Estimates for ideal, clean interfaces

ML-predicted r²SCAN+rVV10 gives an I4/mcm Ta2Ni(101)/Im-3m W(100) stack a work of interfacial separation of 6.13 J/m². ML-predicted r²SCAN+rVV10 gives a Pm-3m FeNi3(100)/P-3m1 Ti2O(0001) stack a work of interfacial separation of 6.28 J/m². ML-predicted r²SCAN+rVV10 predicts that a Pm-3m ScAl3(110)/I-42m Cu2CdGeSe4(103) stack (remark: this method failed a lab check: work of separation) has a work of interfacial separation of 1.65 J/m². ML-predicted r²SCAN+rVV10 predicts that a Fddd TiGe2(010)/Fd-3m ScNi2(111) stack has a work of interfacial separation of 3.52 J/m². ML-predicted r²SCAN+rVV10 predicts that Im-3m Na(110) on Fm-3m Al(111) has a work of interfacial separation of 0.88 J/m². ML-predicted r²SCAN+rVV10 predicts that Sr(001) on Sr2TiO4(001) (K2NiF4 structure) (remark: this method failed a lab check: a work of adhesion's change between two substrates) has a work of separation (WoS) of 0.57 J/m². ML-predicted r²SCAN+rVV10 gives a R-3m RbSmS2(0001)/I4/mmm Th2N2Te(101) stack a work of interfacial separation of 0.8 J/m². ML-predicted r²SCAN+rVV10 predicts that Cmcm ScGe(001) on Fm-3m TbAs(100) has a work of interfacial separation of 1.23 J/m². ML-predicted r²SCAN+rVV10 predicts that a Fm-3m PbSe(100)/I-4m2 KGa3(112) stack has a work of interfacial separation of 0.74 J/m². ML-predicted r²SCAN+rVV10 predicts that a Pnma YF3(010)/F-43m ZrCoBi(110) stack has a work of interfacial separation of 0.7 J/m². ML-predicted r²SCAN+rVV10 predicts that Pm-3m Cu3Au(110) on Pnma GaO2H(100) (remark: this method failed a lab check: work of separation) has a work of interfacial separation of 0.72 J/m². ML-predicted r²SCAN+rVV10 gives Ni(001) on rock salt-structured VC(110) (remark: this method has passed no lab check, and failed one on pairs that react) a work of separation (WoS) of 4.82 J/m².